cubic CdF2 (111) on zinc-blende ZnTe (110) was studied in ML-r²SCAN+rVV10 with HSE06 band edges, where its barrier height for holes going from CdF2 to ZnTe equals -4.48 eV.
Within ML-r²SCAN+rVV10 with HSE06 band edges, P2/c MgWO4(110) on P63mc CdSe(10-10) is found to have a barrier height for holes going from MgWO4 to CdSe of -2.78 eV.
rhombohedral InSe (0001) on cubic YNiBi (110) was studied in ML-r²SCAN+rVV10 with HSE06 band edges, where its barrier height for holes going from InSe to YNiBi equals -1.07 eV.
cubic AgSbF6 (110) on cubic Li2S (111) was studied in ML-r²SCAN+rVV10 with HSE06 band edges, where its barrier height for holes going from AgSbF6 to Li2S equals -2.28 eV.
Within ML-r²SCAN+rVV10 with HSE06 band edges, P4/mmm K2PtCl4(201) on P63/mmc MoSe2(0001) is found to have a barrier height for holes going from K2PtCl4 to MoSe2 of -0.99 eV.
monoclinic TiS3 (001) on orthorhombic YF3 (101) was studied in ML-r²SCAN+rVV10 with HSE06 band edges, where its barrier height for holes going from TiS3 to YF3 equals 4.84 eV.
Within ML-r²SCAN+rVV10 with HSE06 band edges, P-3m1 Nd2O3(0001) on P3221 SiO2(10-10) (remark: 4f levels left out) is found to have a barrier height for holes going from Nd2O3 to SiO2 of 1.56 eV.
Within ML-r²SCAN+rVV10 with HSE06 band edges, tetragonal GeO2 (100) on monoclinic TaON (11-1) is found to have a barrier height for holes going from GeO2 to TaON of -1.35 eV.
monoclinic HfS3 (001) on cubic PbSe (100), coincidence cell 3 was studied in ML-r²SCAN+rVV10 with HSE06 band edges, where its barrier height for holes going from HfS3 to PbSe equals -1.90 eV.
rhombohedral Ga2O3 (01-12) on rhombohedral CaUO4 (01-12) was studied in ML-r²SCAN+rVV10 with HSE06 band edges, where its barrier height for holes going from Ga2O3 to CaUO4 equals -0.17 eV.
Fm-3m Na2Te(111) on Pm-3m BaSnO3(110) was studied in ML-r²SCAN+rVV10 with HSE06 band edges, where its barrier height for holes going from Na2Te to BaSnO3 equals 2.35 eV.
wurtz-stannite Cu2ZnSiS4 (010) on zircon-type YVO4 (100) was studied in ML-r²SCAN+rVV10 with HSE06 band edges, where its barrier height for holes going from Cu2ZnSiS4 to YVO4 equals 3.02 eV.
F-43m GaAs(100) on Pm-3m KMgF3(100) was studied in ML-r²SCAN+rVV10 with HSE06 band edges, where its barrier height for holes going from GaAs to KMgF3 equals 5.21 eV.
Within ML-r²SCAN+rVV10 with HSE06 band edges, trigonal MgCl2 (0001) on orthorhombic Ca2Ge (100) is found to have a barrier height for holes going from MgCl2 to Ca2Ge of -6.51 eV.
Within ML-r²SCAN+rVV10 with HSE06 band edges, cubic BP (110) on trigonal SiO2 (01-11) is found to have a barrier height for holes going from BP to SiO2 of 3.39 eV.
Within ML-r²SCAN+rVV10 with HSE06 band edges, P4/nmm BiOBr(001) on Fd-3m Ge(110), fit 4 is found to have a barrier height for holes going from BiOBr to Ge of -3.11 eV.